Machine-learning estimates, not calculations

formula & method & remark & interface separation energy [J/m^2] \\
\hline
tetragonal Ba$_{2}$PbO$_{4}$ (001) with a monoclinic Ga$_{4}$GeO$_{8}$ (20$\bar{1}$) overlayer & estimated r²SCAN+rVV10 & - & 0.5 \\
Fm-3m Ac(100) on P21/m ZrSe3(001) & estimated r²SCAN+rVV10 & this method failed a lab check: work of separation & 1.9 \\
tetragonal PbTiO$_{3}$ (100) with a cubic KZnF$_{3}$ (110) overlayer & estimated r²SCAN+rVV10 & - & 1.16 \\
cubic CaF$_{2}$ (111) with a cubic Pt (110) overlayer & estimated r²SCAN+rVV10 & this method failed a lab check: work of separation & 0.49 \\
tetragonal MgSiAs$_{2}$ (100) with a trigonal PtS$_{2}$ (0001) overlayer & estimated r²SCAN+rVV10 & - & 0.49 \\
P4/mbm Ta3B2(110) on Pm-3m TiTc(100) & estimated r²SCAN+rVV10 & - & 5.64 \\
cubic LaBi (100) with a cubic HoTe (100) overlayer & estimated r²SCAN+rVV10 & - & 0.75 \\
hexagonal AgAlO$_{2}$ (10$\bar{1}$0) with a rhombohedral KHoS$_{2}$ (10$\bar{1}$4) overlayer & estimated r²SCAN+rVV10 & - & 0.77 \\
tetragonal CuPN$_{2}$ (100) with a hexagonal YCu$_{5}$ (0001) overlayer & estimated r²SCAN+rVV10 & this method failed a lab check: work of separation & 3.54 \\
Pnma Ni2Si(001) on I4/mcm Ta5Si3(101) & estimated r²SCAN+rVV10 & - & 4.53 \\
tetragonal Sn (110) with a tetragonal Ni$_{2}$B (110) overlayer & estimated r²SCAN+rVV10 & - & 3.42 \\
Fm-3m Co2MnGe(110) on Pm-3m LiTl(100) & estimated r²SCAN+rVV10 & - & 2.01 \\
hexagonal SrCuAs (11$\bar{2}$0) with a trigonal Ag$_{2}$BaS$_{2}$ (0001) overlayer & estimated r²SCAN+rVV10 & - & 1.26 \\
tetragonal CaHI (001) with a hexagonal LiPd (10$\bar{1}$0) overlayer & estimated r²SCAN+rVV10 & this method failed a lab check: work of separation & 0.7 \\
hexagonal GaN (0001)B with an orthorhombic CuTe (001) overlayer & estimated r²SCAN+rVV10 & this method failed a lab check: work of separation & 0.6 \\
tetragonal NbP (101) with a hexagonal Co (10$\bar{1}$1) overlayer & estimated r²SCAN+rVV10 & - & 3.84 \\